A fitted model's guesses (not first-principles results)

ML-r2SCAN+rVV10 run on RbBiS₂ (R3̄m) finished: hole mass = 1.55 m_e
ML-r2SCAN, averaged at 300 K, over all directions run on CsDyS2 (R-3m) finished: mean hole mass = 0.95 mₑ
ML-r2SCAN+U run on FrPuSbO6 (Imma) finished: hole mass = 6.8 m_e
ML-r2SCAN+U run on Tc₂Mo₃H₅O₁₀ (P2₁/c) finished: hole mass = 7.2 m_e
ML-r2SCAN+rVV10 run on PuO₂(GeO₃) (Imm2) finished: hole mass = 9.0 m_e
ML-r2SCAN, without spin-orbit coupling, averaged at 300 K, over all directions run on K₂BO₂(OH) (Pnma) finished: mean hole mass = 4.9 mₑ
ML-r2SCAN+rVV10 run on C₆H₁₃Cl₃CoF₂ (P2₁) finished: hole mass = 23.5 m_e
ML-r2SCAN+rVV10 run on ordered NaSn₀.₅Ge₀.₅As (Pccm) finished: hole mass = 0.50 m_e